Estimates, from a fitted model

LuWO4 — ML-estimated highest phonon frequency: 700 cm⁻¹